{"compound": "orthorhombic Al2FO5Sb", "space_group": "Pnma", "method": "ML-r2SCAN meta-GGA", "shear modulus G [GPa]": 113}
{"compound": "tetragonal B3Pd5", "space_group": "I4/mcm", "method": "ML-r2SCAN meta-GGA", "shear modulus G [GPa]": 49}
{"compound": "tetragonal CoMn2Rh", "space_group": "P4222", "method": "ML-r2SCAN+rVV10", "shear modulus G [GPa]": 82}
{"compound": "monoclinic IrK3Na2O6", "space_group": "C2/m", "method": "ML-r2SCAN meta-GGA", "shear modulus G [GPa]": 30}
{"compound": "In3Nb2O4", "space_group": "P-3m1", "method": "ML-r2SCAN+rVV10", "shear modulus G [GPa]": 46}
{"compound": "orthorhombic Ga4S7Sr", "space_group": "Pmn21", "method": "ML-r2SCAN meta-GGA", "shear modulus G [GPa]": 17}
{"compound": "orthorhombic BeGe2O5", "space_group": "Cmcm", "method": "ML-HSE06 hybrid DFT", "shear modulus G [GPa]": 98}
{"compound": "tetragonal AlNb2Ru3", "space_group": "P4/mmm", "method": "ML-r2SCAN meta-GGA", "shear modulus G [GPa]": 92}